Approximate values from a learned model (not calculations)

Compound  Space group  Case  Functional  Defect formation enthalpy ΔHf [eV]
SmIr2Ge2  P4/nmm  neutral Ge monovacancy, Ge-rich growth conditions  ML-r2SCAN meta-GGA  1.77